Estimates for ideal, clean interfaces

BaTe3(101)/RuAl2(001) interface by surrogate r2SCAN+rVV10 -> work of interfacial separation 1.35 J/m2
Pd3S(110)/FeGa3(101) interface by surrogate r2SCAN+rVV10 (remark: this method failed a lab check: work of separation) -> work of interfacial separation 3.58 J/m2
CoPt(100)/Pd3S(110) interface by surrogate r2SCAN+rVV10 -> work of interfacial separation 3.76 J/m2
P63/mmc Pm(0001) on Fm-3m Co2MnGe(110) by surrogate r2SCAN+rVV10 -> work of interfacial separation 3.26 J/m2
Be2C(111)/CaSO4(001) interface by surrogate r2SCAN+rVV10 -> work of interfacial separation 0.45 J/m2
TaB2(10-11)/RbGeI3(100) interface by surrogate r2SCAN+rVV10 (remark: this method failed a lab check: work of separation) -> work of interfacial separation 0.67 J/m2
R-3c Ni3C(01-12) on R-3m Bi4Te3(10-14) by surrogate r2SCAN+rVV10 (remark: this method failed a lab check: work of separation) -> work of interfacial separation 2.55 J/m2
Mg(0001)/Mo-terminated MoB2(0001) interface by surrogate r2SCAN+rVV10 (remark: this method has passed no lab check, and failed one on pairs that react) -> work of separation (WoS) 2.64 J/m2
VNi3(101)/KPrO2(10-14) interface by surrogate r2SCAN+rVV10 (remark: this method failed a lab check: work of separation) -> work of interfacial separation 1.3 J/m2
P-6m2 MoC(11-20) on P42/mnm RuO2(100) by surrogate r2SCAN+rVV10 -> work of interfacial separation 3.3 J/m2
I4/mmm In(101) on I4/mcm TlInTe2(100) by surrogate r2SCAN+rVV10 (remark: this method failed a lab check: work of separation) -> work of interfacial separation 0.4 J/m2
KZnF3(110)/Sc2Te3(001) interface by surrogate r2SCAN+rVV10 -> work of interfacial separation 0.98 J/m2
Te3SeO8(001)/tetragonal HfO2(101) interface by surrogate r2SCAN+rVV10 -> work of interfacial separation 0.71 J/m2
TbMg(111)/TiIr3(110) interface by surrogate r2SCAN+rVV10 -> work of interfacial separation 4.05 J/m2
Co2AlSi2(01-11)/Cs2Se3(010) interface by surrogate r2SCAN+rVV10 (remark: this method failed a lab check: work of separation) -> work of interfacial separation 0.59 J/m2
P4/nmm Ta2Se(001) on I4/mcm V5Si3(110) by surrogate r2SCAN+rVV10 -> work of interfacial separation 1.58 J/m2
TiC(100)/MoP2(021) interface by surrogate r2SCAN+rVV10 -> work of interfacial separation 1.77 J/m2
LaRu2(110)/Ag(111) interface by surrogate r2SCAN+rVV10 -> work of interfacial separation 2.37 J/m2
Al(001)/NaCl(110) interface by surrogate r2SCAN+rVV10 (remark: this method failed a lab check: a work of adhesion's change between two substrates) -> work of separation (WoS) 0.33 J/m2
BaCl2(001)/ScTaO4(010) interface by surrogate r2SCAN+rVV10 -> work of interfacial separation 0.58 J/m2
Pm-3m VRh3(110) on Pm-3m SrTiO3(100) by surrogate r2SCAN+rVV10 (remark: this method failed a lab check: work of separation) -> work of interfacial separation 2.53 J/m2
Fe3Al2Si4(010)/Co2FeAl(110) interface by surrogate r2SCAN+rVV10 -> work of interfacial separation 3.43 J/m2
cubic HfO2(111)/BaCl2(001) interface by surrogate r2SCAN+rVV10 -> work of interfacial separation 0.47 J/m2
Sn(100)/CuRhO2(10-11) interface by surrogate r2SCAN+rVV10 (remark: this method failed a lab check: work of separation) -> work of interfacial separation 2.08 J/m2